# Estimates from a network trained on simulations (not simulated directly)

| Crystal | Space group | Theory | Remark | Predicted band gap [eV] |
|---|---|---|---|---|
| SiTa<sub>4</sub>Se<sub>4</sub> | Pbam, #55 | ML-HSE06 hybrid DFT | - | 0.1 |
| Nb<sub>24</sub>Al<sub>7</sub>MoO<sub>48</sub> | Cm, #8 | ML-HSE06 hybrid DFT | - | 1.0 |
| C<sub>22</sub>H<sub>24</sub>N<sub>4</sub>NiO<sub>8</sub> | P-1, #2 | ML-HSE06 hybrid DFT | - | 3.6 |
| Cs<sub>3</sub>Sc<sub>3</sub>Zn<sub>5</sub>Cd<sub>4</sub>Te<sub>4</sub>Se<sub>11</sub> | P-1, #2 | ML-HSE06 with spin-orbit coupling | - | 1.9 |
| Ca<sub>2</sub>InGaSe<sub>5</sub> | Cmc2<sub>1</sub>, #36 | ML-HSE06 hybrid DFT | - | 2.1 |
| Sm3GaS6 | Cmc21 | ML-HSE06 hybrid DFT | 4f levels left out | 3.0 |
| AlInGe<sub>4</sub>As<sub>2</sub> | Pmn2<sub>1</sub>, #31 | ML-G0W0 with spin-orbit coupling | - | 0.9 |
| NaSrCrH6 | F-43m | ML-HSE06 hybrid DFT | - | 4.8 |